Machine-learning estimates, not calculations

Calculations on migration of the barium interstitial in germanium (2+ charge state) with ML-predicted DFT (r2SCAN) yield a migration barrier of 1.36 eV.

With surrogate DFT (r2SCAN), we obtain for Si migration by the vacancy mechanism in TaN [P-6m2] (WC-type, on N's site, paired with a vacancy of N) a migration barrier of 4.99 eV.

With ML-predicted DFT (r2SCAN), we obtain for Sn migration by the interstitial mechanism in CaF2 [Fm-3m] (fluorite-type, charge +4) a migration barrier of 2.67 eV.

Calculations on diffusion of the Se_Te-v_Te complex in zinc telluride (2- charge state) with ML-predicted hybrid DFT (HSE06) yield a migration barrier of 2.24 eV.

Calculations on W migration by the interstitial mechanism in Si2N2O [Cmc21] (orthorhombic, charge 0) with ML-predicted DFT (r2SCAN) yield a migration barrier of 1.01 eV.

Calculations on Br migration by the interstitial mechanism in SiO2 [P3221] (α-quartz, charge +3) with estimated DFT (r2SCAN) yield a migration barrier of 0.78 eV.

With surrogate DFT (r2SCAN), we obtain for H migration by the interstitial mechanism in BAs [F-43m] (zinc-blende, charge +1) a migration barrier of 0.68 eV.

With ML-DFT (r2SCAN), we obtain for Zr migration by the vacancy mechanism in Pt [Fm-3m] (fcc, on Pt's site, paired with a vacancy of Pt) a migration barrier of 1.56 eV.

Calculations on migration of the iron interstitial in rhombohedral lanthanum aluminate [R3̄c] (1+ charge state) with ML-predicted DFT (r2SCAN) yield a migration barrier of 1.8 eV.

Calculations on migration of the carbon interstitial in α-quartz germanium dioxide [P3₁21] (2- charge state) with ML-estimated hybrid DFT (HSE06) yield a migration barrier of 2.01 eV.

With estimated DFT (r2SCAN), we obtain for Al migration by the vacancy mechanism in ZrO2 [P42/nmc] (tetragonal, on Zr's site, paired with a vacancy of Zr, charge -5) a migration barrier of 2.63 eV.

With ML-predicted DFT (r2SCAN), we obtain for migration of the platinum interstitial in silicon (2+ charge state) a migration barrier of 0.85 eV.

With surrogate DFT (r2SCAN), we obtain for W migration by the interstitial mechanism in C [Fd-3m] (diamond-cubic, charge +2) a migration barrier of 3.51 eV.

Calculations on F migration by the vacancy mechanism in TiC [Fm-3m] (rock-salt, on C's site, paired with a vacancy of C) with ML-predicted DFT (r2SCAN) yield a migration barrier of 3.19 eV.

Calculations on migration of the chlorine interstitial in zircon-type ZrSiO₄ [I4₁/amd] (3+ charge state) with surrogate DFT (r2SCAN) yield a migration barrier of 1.16 eV.

With ML-predicted hybrid DFT (HSE06), we obtain for migration of the tantalum interstitial in cadmium telluride (neutral charge state) a migration barrier of 1.14 eV.

With ML-hybrid DFT (HSE06), we obtain for migration of the copper interstitial in polar orthorhombic hafnium oxide [Pca2₁] (1- charge state) a migration barrier of 1.14 eV.

Calculations on diffusion of the Sn_N-v_N complex in titanium nitride with ML-predicted DFT (r2SCAN) yield a migration barrier of 3.98 eV.

With ML-predicted DFT (r2SCAN), we obtain for diffusion of the Nb_C-v_C complex in 3C-silicon carbide [F4̄3m] (1- charge state) a migration barrier of 5.15 eV.

With ML-DFT (r2SCAN), we obtain for migration of the sulfur interstitial in bixbyite scandium oxide [Ia3̄] (2+ charge state) a migration barrier of 1.58 eV.

Calculations on migration of the antimony interstitial in zinc-blende ZnS [F4̄3m] (2+ charge state) with ML-estimated DFT (r2SCAN) yield a migration barrier of 0.99 eV.

Calculations on migration of the ruthenium interstitial in rhombohedral yttrium oxyfluoride [R3̄m] (2+ charge state) with estimated DFT (r2SCAN) yield a migration barrier of 2.42 eV.

Calculations on diffusion of the Se_O-v_O complex in magnesium oxide (2+ charge state) with ML-DFT (r2SCAN) yield a migration barrier of 2.91 eV.

With ML-estimated DFT (r2SCAN), we obtain for vanadium migration by the interstitial mechanism in GaAs [F-43m] (zinc-blende, charge +3) a migration barrier of 1.31 eV.